Estimates for ideal, clean interfaces

crystal; functional; remark; result
P6322 Ni3N(10-11) on Pnma SnSe(100); surrogate r2SCAN+rVV10; this method failed a lab check: work of separation; ideal work of separation (W_sep) 2.25 J/m2
delafossite PtCoO2 (0001) on a bcc Ta (100) substrate; surrogate r2SCAN+rVV10; -; ideal work of separation (W_sep) 6.69 J/m2
α-Pa (101) on a scheelite-type CaZnF4 (001) substrate; surrogate r2SCAN+rVV10; this method failed a lab check: work of separation; ideal work of separation (W_sep) 2.22 J/m2
I4/mmm MoSi2(001) on R-3m NaInSe2(11-20); surrogate r2SCAN+rVV10; this method failed a lab check: work of separation; ideal work of separation (W_sep) 1.07 J/m2
Pbcn Mo2C(010) on Pm-3m LuMg(111); surrogate r2SCAN+rVV10; -; ideal work of separation (W_sep) 3.98 J/m2
CsCl-type LiTl (110) on a cubic YSe (100) substrate; surrogate r2SCAN+rVV10; -; ideal work of separation (W_sep) 0.72 J/m2
Y(0001) on TiSi-ended Ti5Si3(10−11) (Mn5Si3 structure); surrogate r2SCAN+rVV10; this method has passed no lab check, and failed one on pairs that react; separation work 2.89 J/m2
cubic HfB12 (100) on a cubic AlP (100) substrate; surrogate r2SCAN+rVV10; this method failed a lab check: work of separation; ideal work of separation (W_sep) 2.48 J/m2
hexagonal YCu5 (10-10) on a cubic TiN (100) substrate; surrogate r2SCAN+rVV10; -; ideal work of separation (W_sep) 1.6 J/m2
I41md TaP(103) on I4/mmm In(001); surrogate r2SCAN+rVV10; -; ideal work of separation (W_sep) 1.3 J/m2
orthorhombic Ge2ON2 (100) on a TiO2 (101) (I4_1/amd) substrate; surrogate r2SCAN+rVV10; -; ideal work of separation (W_sep) 2.04 J/m2
body-centered tetragonal In (001) on a pyrite-type RuSe2 (100) substrate; surrogate r2SCAN+rVV10; this method failed a lab check: work of separation; ideal work of separation (W_sep) 1.26 J/m2
tetragonal AgInS2 (101) on a rhombohedral Sb2TeSe2 (0001) substrate; surrogate r2SCAN+rVV10; -; ideal work of separation (W_sep) 0.29 J/m2
tetragonal MnPd (001) on a rhombohedral CdCl2 (0001) substrate; surrogate r2SCAN+rVV10; this method failed a lab check: work of separation; ideal work of separation (W_sep) 0.75 J/m2
monoclinic BiO2 (111) on a tetragonal Sr2TiO4 (110) substrate; surrogate r2SCAN+rVV10; -; ideal work of separation (W_sep) 1.5 J/m2
P63/mmc BN(0001) on P-3m1 BaMg2As2(0001); surrogate r2SCAN+rVV10; -; ideal work of separation (W_sep) 0.32 J/m2
rock-salt HoS (100) on an anti-ThCr2Si2-type Gd2BiO2 (001) substrate; surrogate r2SCAN+rVV10; -; ideal work of separation (W_sep) 2.06 J/m2
ZrSi2 (001) with a Ta (110) overlayer; surrogate r2SCAN+rVV10; this method has passed no lab check, and failed one on pairs that react; separation work 3.74 J/m2
hexagonal Mg (0001) on an orthorhombic ZnSiN2 (010) substrate; surrogate r2SCAN+rVV10; this method failed a lab check: work of separation; ideal work of separation (W_sep) 1.48 J/m2
P63/mmc Zr2InN(0001) on Pnma LaAsTe(001); surrogate r2SCAN+rVV10; this method failed a lab check: work of separation; ideal work of separation (W_sep) 1.85 J/m2
Pnma LaFeO3(110) on F-43m InSb(111)A; surrogate r2SCAN+rVV10; -; ideal work of separation (W_sep) 0.82 J/m2
cubic Ir (110) on a double perovskite Ca3WO6 (10-1) substrate; surrogate r2SCAN+rVV10; this method failed a lab check: work of separation; ideal work of separation (W_sep) 1.87 J/m2
YOF (0001) with a Sr (111) overlayer; surrogate r2SCAN+rVV10; this method failed a lab check: a work of adhesion's change between two substrates; separation work 0.53 J/m2
I4/mcm Hf2Si(211) on Fm-3m Cu(111); surrogate r2SCAN+rVV10; -; ideal work of separation (W_sep) 3.45 J/m2
rhombohedral LaAlO3 (10-14) on a zinc-blende AlSb (110) substrate; surrogate r2SCAN+rVV10; -; ideal work of separation (W_sep) 1.34 J/m2
Fm-3m BaSe(100) on R-3m BaSiF6(11-20); surrogate r2SCAN+rVV10; -; ideal work of separation (W_sep) 0.31 J/m2
hexagonal TaB2 (10-11) on a cubic YbHg (110) substrate; surrogate r2SCAN+rVV10; -; ideal work of separation (W_sep) 2.34 J/m2
P63/mmc Sm(0001) on Fd-3m NdMg2(111); surrogate r2SCAN+rVV10; -; ideal work of separation (W_sep) 1.96 J/m2
F-43m CdTe(110) on Fm-3m KCl(100); surrogate r2SCAN+rVV10; -; ideal work of separation (W_sep) 0.21 J/m2
fcc Al (110) on a L21 Co2FeAl (111) substrate; surrogate r2SCAN+rVV10; -; ideal work of separation (W_sep) 4.39 J/m2
cubic Cu3Au (111) on an orthorhombic AlGaN2 (010) [wurtzite (10-10)] substrate; surrogate r2SCAN+rVV10; this method failed a lab check: work of separation; ideal work of separation (W_sep) 1.86 J/m2
P63/mmc AuSn(10-11) on I4/mmm TaNi2(001); surrogate r2SCAN+rVV10; -; ideal work of separation (W_sep) 3.38 J/m2